Neural-network predictions for known or invented materials (not first-principles results):

ML-r²SCAN predicts that LiYGe2Se4 in Cm has a ΔH_f of -1.0 eV atom⁻¹. ML-HSE06 predicts that CoNa6F8 in Fm-3m has a predicted band gap E_g of 5.1 eV. ML-r2SCAN+rVV10 with HSE06 band edges predicts that monolayer PtTe2 on ZrSiSe (remark: this method failed a lab check) has a Schottky barrier height for electrons of 0.9 eV. ML-r2SCAN+rVV10 and HSE06 gives AlGaMnS4 in I-4 a static dielectric constant ε_0 of 8. ML-r²SCAN gives AlHf3N in Cmcm an orientation-averaged linear expansion coefficient α(300 K) of 7 ×10⁻⁶ K⁻¹. ML-r2SCAN+rVV10 predicts that amorphous As9Se91 (remark: a learned potential made the glass) has a Young's modulus of 12 GPa. ML-r2SCAN+rVV10 with HSE06 band edges gives 1L Bi2Se3 in contact with PdBi2 (remark: this method failed a lab check) a Schottky barrier height for electrons of -0.8 eV. ML-r²SCAN gives Bi2AgLa8 in Cm an intraband plasma frequency of 1.6 eV. ML-r²SCAN predicts that NiP deposited on Si(111), with Ga segregation has an interfacial energy of 0.8 J/m2. an ML model of the study of adsorption in HSE06 (starting from r2SCAN's structures) predicts that the CdAg2GePo4 (101) surface in I-4 has an O adsorption energy (HSE06) of 1.6 eV. ML-r2SCAN+rVV10 predicts that pentasodium aluminate in P2_1/m has a ΔH_f of -2.0 eV atom⁻¹. ML-r2SCAN+rVV10 predicts that monolayer GaSe on Sn(101) has a work of separation without relaxation of 0.3 J/m2. ML-r²SCAN predicts that Pd3NaO4 in Pm-3n has a ΔH_f of -0.9 eV atom⁻¹. ML-r2SCAN+rVV10 predicts that C6H22BiCl6N3O in P-1 has a shear modulus of 7 GPa. ML-r²SCAN gives Sc4Ag3O8 in R-3m an incompressibility of 128 GPa. ML-r2SCAN+rVV10 predicts that AsO(S2O7)(SO4) in P-1 has a shear modulus of 13 GPa.